Output of a DFT surrogate for real and hypothetical materials (not calculations):

ML-HSE06 + spin-orbit coupling run on Al0.4375Ga0.5625As/In0.0625Ga0.9375P0.6875Sb0.3125 heterojunction, (001) orientation, at the in-plane lattice constant of GaP (remark: this method failed a lab check) finished: conduction band step from the first layer to the second layer = -0.04 eV
ML-r²SCAN+rVV10 run on glassy In28.1Si7.6Sn2.3O62 (remark: a learned potential made the glass) finished: density (d) = 6.01 g cm⁻³
ML-r²SCAN with HSE06 band edges run on tuite (Ca3O8P2), lithium dopant on a calcium site (Li_Ca) (remark: further charges may be stable) finished: acceptor ionization energy (0/−) = 1.26 eV
ML-r²SCAN+rVV10 run on Ca(001) on top of delafossite-type PdCoO2(01−11) (remark: this method failed a lab check) finished: W_sep = 3.42 J m⁻²